Output of a DFT surrogate:

formula  method  φBn [eV]
Pt3Sn(111) on BaO-ended BaSnO3(001) (cubic perovskite structure)  ML-r²SCAN+rVV10 with HSE06 band edges  0.26
TiN(001)/Nb2O5(111) (B-type pentoxide type)  ML-r²SCAN+rVV10 with HSE06 band edges  0.40
Ru(0001) on Ta2O5(100) (B-type pentoxide structure)  ML-r²SCAN+rVV10 with HSE06 band edges  1.21
Ir(111)/BaF2(111) (fluorite type)  ML-r²SCAN+rVV10 with HSE06 band edges  4.20
Al(111)/ZrO2(111) (baddeleyite structure)  ML-r²SCAN+rVV10 with HSE06 band edges  0.95
Ga(010)/TiO2-terminated SrTiO3(001) (cubic perovskite type)  ML-r²SCAN+rVV10 with HSE06 band edges  0.23
Ir(111)/Ta3N5(110) (pseudobrookite type)  ML-r²SCAN+rVV10 with HSE06 band edges  0.78
RuAl(110)/PbWO4(001) (scheelite type)  ML-r²SCAN+rVV10 with HSE06 band edges  1.53
Cu(111)/CaF2(111) (fluorite type)  ML-r²SCAN+rVV10 with HSE06 band edges  3.99
Pt(001)/ZrO2-terminated BaZrO3(001) (cubic perovskite type)  ML-r²SCAN+rVV10 with HSE06 band edges  2.36
Mg(0001) on KBr(110) (rock salt structure)  ML-r²SCAN+rVV10 with HSE06 band edges  1.89
TiAl(101)/YF3(010) (β-YF3 type)  ML-r²SCAN+rVV10 with HSE06 band edges  3.13